| Compound | Symmetry | Case | Theory | Remark | Result |
|---|---|---|---|---|---|
| AgCuHgSiSe<sub>4</sub> | I-4 | Pd on the Se site (Pd<sub>Se</sub>) | ML-hybrid DFT (HSE06) | further charges may be stable | (0/-1) CTL above the VBM 0.68 eV |
| SmCdB5O10 | P-1 | - | ML-DFT (r2SCAN) | - | r2SCAN high-frequency relative permittivity 3.03 |
| Y11Ga20WS48 | F222 | - | ML-hybrid DFT (HSE06) | - | predicted VBM–CBM gap 1.48 eV |
| β-Ga<sub>2</sub>O<sub>3</sub>(010) contacted by TaB | - | - | ML-r2SCAN with HSE06 band edges | this method failed a lab check | electron barrier height 0.40 eV |
| V<sub>2</sub>Zn<sub>2</sub>SeO<sub>6</sub> | Pnnm | - | ML-hybrid DFT (HSE06) | - | predicted VBM–CBM gap 2.51 eV |
| Ba0.5Pb0.5Hf0.25Sn0.75O3/SrZrO3 on SrTiO3(001) | - | - | an ML model of a dielectric-dependent hybrid+SOC | this method failed a lab check | valence band step from SrZrO<sub>3</sub> to Ba<sub>0.5</sub>Pb<sub>0.5</sub>Hf<sub>0.25</sub>Sn<sub>0.75</sub>O<sub>3</sub> 0.65 eV |
| monoclinic PbPr2Se4 | P2/m | (10-1) surface plane | ML-RPBE | - | CO adsorption energy (RPBE) -0.24 eV |
| Ba2TaN3 | C2/c | interstitial Ta | ML-hybrid DFT (HSE06) | further charges may be stable | (+1/0) CTL above the VBM 2.29 eV |